Task: estimate the ML-r2SCAN result for BaMg₃O₄ in Pmmm, #47.
Answer: mean electron effective mass 0.49 m_e

Task: estimate the ML-r²SCAN+U result for As₂BaO₅Zn in Cmcm, #63.
Answer: mean electron effective mass 1.04 m_e

Q: What does ML-r2SCAN give for Li3HfSc3As4Se14 in C2/c?
A: The mean electron effective mass is 0.60 m_e.

Task: estimate the ML-r²SCAN+rVV10 result for DyNaSe₂ in R3̄m, #166.
Answer: mean electron effective mass 0.48 m_e

Q: What does ML-r2SCAN give for PuH₂CV₂O₆ in C2/m, #12?
A: The mean electron effective mass is 13.5 m_e.

Q: What does ML-r2SCAN give for KNbO₁₀Pd₂Te in P3̄1c, #163?
A: The mean electron effective mass is 2.66 m_e.

Q: What does ML-r2SCAN give for AuPb₄Rb₃ in Pmmn, #59?
A: The mean electron effective mass is 0.41 m_e.

Task: estimate the ML-r2SCAN result for Hg2(SiN2)Cl2 in P21/c.
Answer: mean electron effective mass 0.42 m_e

Task: estimate the ML-r²SCAN+rVV10 result for AtBr₂CsGe in P4/mmm, #123.
Answer: mean electron effective mass 0.148 m_e

Task: estimate the ML-r²SCAN+rVV10 result for C8H7BrO4 in P21/c.
Answer: mean electron effective mass 5.9 m_e

Q: What does ML-r²SCAN+rVV10 give for NaHBrF in Cm?
A: The mean electron effective mass is 0.43 m_e.

Task: estimate the ML-r²SCAN+U result for F₆MgTi in R3̄, #148.
Answer: mean electron effective mass 28 m_e

Q: What does ML-r²SCAN+rVV10 give for C₂₀H₂₀AgF₆N₄Sb in I4̄, #82?
A: The mean electron effective mass is 5.3 m_e.

Q: What does ML-r²SCAN+rVV10 give for C₂H₉Br₂N₅ in P2₁/c, #14?
A: The mean electron effective mass is 3.6 m_e.

Q: What does ML-r²SCAN+rVV10 give for Br₂Cl₄Rb₂Ta in Fmmm, #69?
A: The mean electron effective mass is 2.23 m_e.

Q: What does ML-r²SCAN+U give for Mg5NO5 in C2/m?
A: The mean electron effective mass is 2.68 m_e.